Estimated by a model fitted to DFT

1. hexagonal AuSn(10-10) deposited on γ-Bi2MoO6(110): ML-predicted r2SCAN+rVV10 (remark: this method failed a lab check: work of separation) work of separation 0.7 J/m²